Machine-learning estimates, not calculations

Q: What does ML-HSE06 give for Sc on Hf's site next to interstitial vanadium (V, which isn't a vacancy) in monoclinic HfO2 (P21/c) (remark: shallow levels aren't counted)?
A: The transition level ε(+1/0) measured down from the CBM is 2.13 eV.

Task: estimate the surrogate HSE06 result for Ag on Al's site next to Mg on Al's site in wurtzite AlN.
Answer: fixed-charge binding energy for Ag_Al(0) + Mg_Al(0) → Ag_Al–Mg_Al(0) 0.43 eV

Q: What does ML-estimated HSE06 give for the Li-on-Si substitution and an extra K atom between lattice sites side by side in 4H-SiC?
A: The binding energy (positive if they attract) (Li_Si(-3) + K_i(+1) → Li_Si–K_i(-2)) is 2.29 eV.

Task: estimate the ML-HSE06 result for a complex of an extra C atom between lattice sites and a vacant N site at nearest-neighbour separation in wurtzite GaN.
Answer: binding energy, neutral complex from neutral partners 2.8 eV

Task: estimate the ML-predicted HSE06 result for a Li atom at an interstitial site beside a Ca atom occupying an Al site in α-Al2O3.
Answer: binding energy (Fermi level at the conduction band's bottom) 0.18 eV

Task: estimate the ML-predicted HSE06 result for interstitial Be next to a Co_i interstitial in silicon.
Answer: complex binding energy with E_F at the conduction band's bottom 0.59 eV